Approximate values from a learned model for materials that may not exist (not calculations):

Within ML-r²SCAN+D4, Bi2PtSe2(101) surface (P1) is found to have a work function of 4.42 eV.
The point defect F_{O} in La2InRhO6 (P2_1/c) (at the defect's most favorable μ limit) was studied in ML-r²SCAN with HSE06 band edges (remark: further charges may be stable), where its formation energy with Fermi level in mid gap equals 1.46 eV.
Within an ML model of the study of a defect (r²SCAN+rVV10, against HSE06's band edges), Sm on the Pb site in Cs2PbO2 (P-1) (remark: further charges may be stable) is found to have a defect's formation energy in mid-gap, under the growth that favours it of 1.53 eV.
the lithium niobate-type LiNbO3(11−20)/Au(111) interface was studied in ML-r²SCAN+rVV10 (remark: this method failed a lab check), where its work of separation equals 0.59 J/m².
Ti3Rh5 in contact with InGaP2(001) was studied in ML-r²SCAN with HSE06 band edges (remark: this method failed a lab check), where its electron barrier equals 0.78 eV.
Within ML-DFT (r2SCAN), ZnHfWO6 (R3) is found to have an electronic permittivity of 5.01.
Within ML-HSE06 with spin–orbit coupling, In0.375Ga0.625As0.9375Sb0.0625/Zn0.5Cd0.5Se on GaAs(001) (remark: this method failed a lab check) is found to have a hole barrier from the first layer into the second of 1.01 eV.
Ca10As2S9 (Iba2) was studied in ML-hybrid DFT (HSE06), where its predicted band gap equals 1.47 eV.
Within ML-r²SCAN+rVV10, Co2FeAl(100) [Fm-3m] with a ThOSe(001) [P4/nmm] overlayer (remark: this method failed a lab check) is found to have a work of separation of 2.08 J/m².
Within ML-r²SCAN+rVV10, AcSc2P3 (P-3m1) is found to have a bulk modulus of 89 GPa.
monolayer MoSe2 on TiTe2 was studied in ML-r²SCAN+rVV10, where its unrelaxed work of separation equals 0.28 J/m².
Within ML-RPBE, Pd16Te7(111) surface (I-43m) is found to have an adsorption energy of CH3 by RPBE of 1.09 eV.
Within ML-r²SCAN+U, AgCoF4 (C2/m) is found to have a hole mass of 4.1 m_e.
Within ML-DFT (r2SCAN), Lu6Al15CuIrAu9 (Cm) is found to have a plasma frequency of 3.71 eV.
the interface of AlSb with In0.375Al0.1875Ga0.4375Sb (substrate: AlAs0.625Sb0.375(001)) was studied in ML-HSE06 with spin–orbit coupling (remark: this method failed a lab check), where its hole barrier from the first layer into the second equals -0.50 eV.
MgTe(10-10) [P6_3mc] with a MoS2(0001) [P6_3/mmc] overlayer was studied in ML-r²SCAN+rVV10 (remark: this method failed a lab check), where its work of separation equals 0.21 J/m².
melt-quenched amorphous Si34Sb11Te42Se13 (at.%) was studied in an ML model of a learned potential, where its density equals 4.22 g/cm³.
Within ML-DFT (r2SCAN), HfNiAuAl (P-3m1) is found to have a shear modulus of 76 GPa.
Within ML-hybrid DFT (HSE06), Cs3Rb2VCo2Cl12 (Fm-3m) is found to have a predicted band gap of 2.67 eV.
Within ML-DFT (r2SCAN), melt-quenched amorphous (B2O3)0.67(Ta2O5)0.18(Al2O3)0.09(La2O3)0.06 (remark: a learned potential made the glass) is found to have a static dielectric constant of 7.23.
single-layer BiOCl supported on AuAl2(111) was studied in ML-r²SCAN+rVV10 with HSE06 band edges (remark: this method failed a lab check), where its electron barrier equals -0.37 eV.
Rubidium diffusing interstitially in CsRbBi2 (P2_1) (ion charge: 2, path: the easiest) was studied in ML-r²SCAN+rVV10 on a learned potential's paths, where its migration barrier equals 0.19 eV.
SrRhMg3 (P4/nmm) was studied in ML-DFT (r2SCAN), where its plasma frequency equals 4.30 eV.
Within ML-r²SCAN with HSE06 band edges, the point defect Li_{Ca} in olivine-type Ca2GeO4 (remark: further charges may be stable) is found to have a transition level above valence band (0/-1) of 1.75 eV.